compound	symmetry	system	method	remark	result
ZrW2N4	Cm	-	ML-DFT-r2SCAN	-	ΔH_f -1.00 eV/atom
Ni6SnO8	Cmcm	(111) surface	ML-DFT-r2SCAN	-	surface energy γ 1.43 J/m^2
amorphous Si53Al47 oxynitride with 88% N	-	-	ML-r2SCAN+rVV10	a learned potential made the glass	mass density 3.08 g/cm3
Sn0.42Ga0.32Zn0.26O1.58 glass	-	-	ML-r2SCAN+rVV10	a learned potential made the glass	mass density 6.04 g/cm3